At the ML-r²SCAN+rVV10 level, Sr3Cu2Ir2Pt4 [P-3m1] shows a predicted band gap E_g of 0.0 eV. At the ML-r²SCAN+rVV10 level, NiSrSnSe4 [P21/m, monoclinic] shows a predicted band gap E_g of 0.2 eV. At the ML-r²SCAN+rVV10 level, BiOSe [Pnnm, orthorhombic] shows a predicted band gap E_g of 0.7 eV. According to ML-DFT-r2SCAN, ZrNb2Ge [Cmcm, orthorhombic] has a predicted band gap E_g of 0.0 eV.